Estimated by a model fitted to DFT

{"compound": "YbSi2 (11-21) on MoN (10-11)", "method": "ML-r2SCAN+rVV10", "W_sep [J m⁻²]": 2.45}
{"compound": "Fd-3m HfMo2(111) on I41/amd YSi2(001)", "method": "ML-r2SCAN+rVV10", "W_sep [J m⁻²]": 4.35}
{"compound": "V2O5 (001)/Ti (0001) interface", "method": "ML-r2SCAN+rVV10", "remark": "this method failed a lab check: a work of adhesion's change between two substrates", "W_sep [J m⁻²]": 4.78}
{"compound": "I4/mcm Co2B(101) on Pbca ZnSb(100)", "method": "ML-r2SCAN+rVV10", "remark": "this method failed a lab check: work of separation", "W_sep [J m⁻²]": 2.25}
{"compound": "NbTe2 (10-1) on cubic C (110)", "method": "ML-r2SCAN+rVV10", "remark": "this method failed a lab check: work of separation", "W_sep [J m⁻²]": 1.68}
{"compound": "SrPd2 (110) on NiS (02-21)", "method": "ML-r2SCAN+rVV10", "W_sep [J m⁻²]": 2.13}
{"compound": "Fm-3m Co2FeAl(100) on Pm-3m Po(100)", "method": "ML-r2SCAN+rVV10", "W_sep [J m⁻²]": 2.24}
{"compound": "SrHfO3 (001) on cubic GeTe (110)", "method": "ML-r2SCAN+rVV10", "W_sep [J m⁻²]": 1.11}
{"compound": "AuZn (100) on BP (100)", "method": "ML-r2SCAN+rVV10", "remark": "this method failed a lab check: work of separation", "W_sep [J m⁻²]": 2.2}
{"compound": "BeS (111)A on trigonal La2O3 (0001)", "method": "ML-r2SCAN+rVV10", "W_sep [J m⁻²]": 1.48}
{"compound": "PbTi3O7 (100) on rhombohedral LaAlO3 (10-14)", "method": "ML-r2SCAN+rVV10", "W_sep [J m⁻²]": 1.1}
{"compound": "Ag (110) on Pt (110)", "method": "ML-r2SCAN+rVV10", "W_sep [J m⁻²]": 3.94}
{"compound": "corundum-type Al2O3 (0001)/Ca (111) interface", "method": "ML-r2SCAN+rVV10", "remark": "this method failed a lab check: a work of adhesion's change between two substrates", "W_sep [J m⁻²]": 1.65}
{"compound": "Pm-3m HoTl(100) on I4mm Pb2ZrTiO6(110) [perovskite (100)]", "method": "ML-r2SCAN+rVV10", "remark": "this method failed a lab check: work of separation", "W_sep [J m⁻²]": 3.11}
{"compound": "Li (110) on InTaO4 (010)", "method": "ML-r2SCAN+rVV10", "remark": "this method failed a lab check: work of separation", "W_sep [J m⁻²]": 2.41}
{"compound": "P-3m1 TiTe2(0001) on P63/mmc TlInS2(0001)", "method": "ML-r2SCAN+rVV10", "remark": "this method failed a lab check: work of separation", "W_sep [J m⁻²]": 0.28}
{"compound": "Ta2GaC (0001) on ZnSe (110)", "method": "ML-r2SCAN+rVV10", "remark": "this method failed a lab check: work of separation", "W_sep [J m⁻²]": 2.37}
{"compound": "Nb2C (100) on BaGeF6 (11-20)", "method": "ML-r2SCAN+rVV10", "remark": "this method failed a lab check: work of separation", "W_sep [J m⁻²]": 1.33}
{"compound": "TiGa3 (101) on monoclinic ZrO2 (11-1)", "method": "ML-r2SCAN+rVV10", "remark": "this method failed a lab check: work of separation", "W_sep [J m⁻²]": 1.1}
{"compound": "R-3m Bi2Te2S(0001) on R3m GeTe(11-20)", "method": "ML-r2SCAN+rVV10", "W_sep [J m⁻²]": 0.31}
{"compound": "Cmcm CaTi2O4(010) on P42/mnm TiO2(110)", "method": "ML-r2SCAN+rVV10", "remark": "this method failed a lab check: work of separation", "W_sep [J m⁻²]": 1.57}
{"compound": "BaI2 (001) on AlN (0001)B", "method": "ML-r2SCAN+rVV10", "W_sep [J m⁻²]": 0.81}
{"compound": "Hf3Al3C5 (0001) on FePt (101)", "method": "ML-r2SCAN+rVV10", "W_sep [J m⁻²]": 3.49}
{"compound": "Pbcn Rh2S3(010) on Fm-3m PbS(110)", "method": "ML-r2SCAN+rVV10", "W_sep [J m⁻²]": 0.81}